formula; symmetry; functional; result
As dissolved in Cu at 750 K; -; ML-r2SCAN; free energy of segregation to grain boundaries -0.59 eV
Mg4Cu; I4/m; ML-r2SCAN; estimated band gap 0.00 eV